Surrogate-model predictions

## W(100) (Im-3m) on top of LiC(101) (Immm)
ML-predicted r²SCAN+rVV10 results
remark: this method failed a lab check: work of separation
work of separation: 2.85 J/m²

## R-3m CdCN2(01-12) on F-43m TmNiSb(110)
ML-predicted r²SCAN+rVV10 results
work of separation: 1.25 J/m²

## Mo2C(010) (Pbcn) on top of PrH2(111) (Fm-3m)
ML-predicted r²SCAN+rVV10 results
work of separation: 2.95 J/m²

## V3Sn(100) (Pm-3n) on top of Co2B(110) (I4/mcm)
ML-predicted r²SCAN+rVV10 results
work of separation: 4.96 J/m²

## Ta3N5(001) (Cmcm) on top of TiO2(101) (I41/amd)
ML-predicted r²SCAN+rVV10 results
work of separation: 2.02 J/m²

## Pd(111) on ZrSi(111) (FeB structure)
ML-predicted r²SCAN+rVV10 results
remark: this method has passed no lab check, and failed one on pairs that react
work of separation: 4.06 J/m²

## orthorhombic perovskite-structured SrHfO3(001) with a Ni(111) overlayer
ML-predicted r²SCAN+rVV10 results
remark: this method failed a lab check: a work of adhesion's change between two substrates
work of separation: 1.55 J/m²

## ScSb(100) (Fm-3m) on top of ScGe(001) (Cmcm)
ML-predicted r²SCAN+rVV10 results
work of separation: 1.16 J/m²

## Pm-3m RuAl(111) on Fm-3m NbN(100)
ML-predicted r²SCAN+rVV10 results
work of separation: 3.5 J/m²

## Im-3m W(110) on Pnnm RuP2(001)
ML-predicted r²SCAN+rVV10 results
remark: this method failed a lab check: work of separation
work of separation: 4.02 J/m²

## NdGa2(10-12) (P6/mmm) on top of GaP(110) (F-43m)
ML-predicted r²SCAN+rVV10 results
remark: this method failed a lab check: work of separation
work of separation: 1.61 J/m²

## Pr2O2Te(101) (I4/mmm) on top of RbErS2(0001) (R-3m)
ML-predicted r²SCAN+rVV10 results
work of separation: 0.9 J/m²

## orthorhombic perovskite-structured LaInO3(010) with a W(110) overlayer
ML-predicted r²SCAN+rVV10 results
remark: this method failed a lab check: a work of adhesion's change between two substrates
work of separation: 2.87 J/m²

## Pm-3m CuAu3(111) on P-3m1 SnSe2(0001)
ML-predicted r²SCAN+rVV10 results
remark: this method failed a lab check: work of separation
work of separation: 0.86 J/m²

## Ia-3 Pr2O3(100) on F-43m GaAs(100)
ML-predicted r²SCAN+rVV10 results
work of separation: 1.4 J/m²

## TaN(10-11) (P-6m2) on top of InSe(0001) (P-6m2)
ML-predicted r²SCAN+rVV10 results
remark: this method failed a lab check: work of separation
work of separation: 1.99 J/m²